Predictions of a model fitted to DFT for known or invented materials.

Co2La3Ge3 in Cmcm, #63, (100) face / an ML model of the study of adsorption in HSE06+D4 (starting from r²SCAN's structures) / HSE06-D4 adsorption energy of HCOO -3.70 eV
Ag(111) on LiCl(001) (rock salt structure) / ML-r²SCAN+rVV10 with HSE06 band edges / n-type SBH 3.91 eV
barium fluoride (BaF2) in Fm-3m, #225, S atom occupying a F lattice site / ML-HSE06 (remark: further charges may be stable) / charge-state transition level (0/1-) referenced to the VBM 4.81 eV
S in P3121, (10-10) surface / ML-r2SCAN / adsorption energy of COOH calculated with the r²SCAN functional 0.00 eV
MnWV2 in Imma, #74 / ML-r²SCAN, from the Fermi surface / average plasma frequency 4.75 eV
IrZnBa2O6 in Fm-3m, #225 / ML-r2SCAN / isotopically pure average lattice thermal conductivity at 300 K (r2SCAN, BTE) 4.5 W/mK
Fe6Ta3Pa2Hf5La4 in P21, #4 / ML-r2SCAN / plasma energy 1.90 eV
InZn5Ca in Pnma, #62, (301) face / ML-r2SCAN / E_surf 0.89 J m⁻²
Sn(100)/KTaO3(110) (cubic perovskite type) interface / ML-r²SCAN+rVV10 (remark: this method failed a lab check) / W_sep 0.53 J m⁻²
K5GeAs3 in Pnma, As on Ge's site / ML-r²SCAN with HSE06 band edges (remark: further charges may be stable) / charge-state transition level (0/1-) referenced to the VBM 0.95 eV
Cd in Ni at 600 K / ML-r2SCAN / grain boundary segregation free energy -0.73 eV
NbTi25Zr3N28 in Amm2, #38 / ML-revTPSS / enthalpy of formation -1.87 eV per atom
Sr0.5Pb0.5SnO3/PbSnO3 on CaSnO3(001) / an ML model of a dielectric-dependent hybrid with spin–orbit coupling (remark: this method failed a lab check) / CBO (PbSnO3 relative to Sr0.5Pb0.5SnO3) -0.21 eV
Sn(100)/ZnTiO3(0001) (ilmenite type) interface / ML-r²SCAN+rVV10 with HSE06 band edges / n-type SBH 1.79 eV
V3Bi in contact with amorphous ZrO2, with 7 O/nm² at the interface / ML-r2SCAN (remark: a learned potential made the glass; this method failed a lab check) / Φm,eff 4.25 eV
amorphous Mg68Zn22Sb10 oxide / ML-r2SCAN (remark: a learned potential made the glass) / static dielectric constant 11.3
amorphous SiO2/HfO2 with a mixed-oxide dipole layer (75% Ti, 25% Zr) / ML-r2SCAN (remark: a learned potential made the glass; this method failed a lab check; the HfO2 is largely crystalline) / threshold-voltage change (ΔVTH) -0.066 V
EuAsO2Cl in P21/m, #11 / ML-r2SCAN / G-modulus 19.7 GPa
fcc zinc, dilute Sb impurity / ML-r2SCAN / solution energy relative to the elemental solute 1.02 eV
AuAg3Zn4Pr4 in Pnma, #62, (011) face / ML-r2SCAN / E_vac − EF 2.99 eV
RuCoAs6 in Imm2, #44 / ML-r2SCAN / compression modulus 126 GPa
amorphous Te74Nb20Ti6 oxide / ML-r²SCAN with HSE06's shift (remark: a learned potential made the glass; this method failed a lab check) / predicted Tauc gap 3.55 eV
Zn4CuIr3 in I4/mmm, #139 / ML-r2SCAN / plasma energy 5.58 eV
Sr5V3O12Br in P1, #1, Br hopping between interstitial positions, ion charge: -1, path: the easiest / ML-r²SCAN on a learned potential's paths / activation barrier for hopping 0.23 eV
GaIr2LaP in P4mm, #99 / ML-r2SCAN / plasma energy 4.06 eV
crystalline Mo3ZrN4 in contact with amorphous HfSiO4, with 2 O/nm² at the interface / ML-r2SCAN (remark: a learned potential made the glass; this method failed a lab check) / Φm,eff 4.65 eV
Mo4GaLi2Cs3O16 in I-42d, #122 / ML-r2SCAN / compression modulus 22.6 GPa
ScYS3 in Fddd, #70, Mg atom occupying a Sc lattice site / an ML model of the study of a defect (r²SCAN, against HSE06's band edges, with one trapped carrier's self-interaction removed) (remark: further charges may be stable) / defect formation energy (DFE) with EF at the center of the band gap, under defect-favoring growth conditions 0.48 eV
amorphous silicon aluminum yttrium oxynitride (Al/(Si+Al+Y) = 0.32, Y/(Si+Al+Y) = 0.22, N/(N+O) = 0.48) / ML-r²SCAN+rVV10 (remark: a learned potential made the glass) / Young's modulus 152 GPa
PdGe/β-Ga2O3(-201) / ML-r²SCAN with HSE06 band edges (remark: this method failed a lab check) / n-type SBH 0.70 eV
FePa2O6 in C2/c, at 300 K / ML-r²SCAN+U / kL (no isotope scattering) 4.0 W/mK
amorphous Sc0.69In0.2S0.11 / ML-r²SCAN with HSE06's shift (remark: a learned potential made the glass; this method failed a lab check) / predicted Tauc gap 2.54 eV